Approximate values from a learned model:

Task: estimate the ML-r²SCAN+rVV10 result for the Ca (001)/WSi2 (001) interface (remark: this method failed a lab check).
Answer: work of separation (WoS) 2.36 J m-2

Task: estimate the ML-DFT-r2SCAN result for the (112) surface of ScPt5Zn4 (space group P4/mmm).
Answer: specific surface energy 1.59 J m-2

Task: estimate the ML-r²SCAN+rVV10 with HSE06 band edges result for a cubic Ta (110) contact to orthorhombic Ag2O3 (110) (remark: this method failed a lab check).
Answer: φBn 0.31 eV

Task: estimate the ML-DFT-r2SCAN result for technetium in copper at 850 K.
Answer: ΔG_seg at grain boundaries -0.29 eV

Q: What does ML-DFT-r2SCAN give for the (11-26) surface of GaScF6 (space group R-3)?
A: The specific surface energy is 0.91 J m-2.

Q: What does ML-r²SCAN with HSE06 band edges give for a Te antisite on the vanadium site in SrVTeO6 (space group #149) (under the most favorable growth conditions for the defect) (remark: further charges may be stable)?
A: The defect formation energy E^f for a mid-gap Fermi level is 0.55 eV.

Task: estimate the ML-DFT-r2SCAN result for amorphous Si56Sc44 oxide (remark: a learned potential made the glass).
Answer: ΔE_form -3.22 eV per atom

Task: estimate the ML-r²SCAN+rVV10 result for a (0001)-oriented As2S2Se surface (space group #166) (from the bulk band edges).
Answer: ionization potential 5.56 eV

Q: What does ML-r²SCAN+rVV10 with HSE06 band edges give for monolayer HfS2 in contact with IrTe2 (remark: this method failed a lab check)?
A: The φBn is 0.31 eV.

Q: What does ML-DFT-HSE06 give for the (010) surface of AgVO3 (space group Cm) (from the bulk band edges)?
A: The ionization potential is 7.51 eV.

Task: estimate the ML-DFT-r2SCAN result for MoRh2 (space group #65).
Answer: shear modulus of elasticity 150 GPa

Q: What does ML-r²SCAN with HSE06 band edges give for a missing O atom in CuScOS (space group #166) (remark: further charges may be stable)?
A: The (+/0) defect level above the top of the valence band is 1.19 eV.

Task: estimate the ML-DFT-r2SCAN result for NaLiBe3O4 (space group #12).
Answer: shear modulus of elasticity 82 GPa

Task: estimate the ML-r²SCAN+rVV10 result for (ClO)2SO4 in bilayer form (remark: this method failed a lab check).
Answer: interlayer separation energy 0.168 J m-2

Q: What does ML-DFT-HSE06 give for a Zn antisite on the Cu site in Cu2ZnSnS4 (CZTS) (space group #121) (remark: further charges may be stable)?
A: The (+/0) defect level above the top of the valence band is 1.13 eV.

Q: What does ML-DFT-r2SCAN give for Mn3Pd2Si4 (space group Pm)?
A: The E_form is -0.37 eV per atom.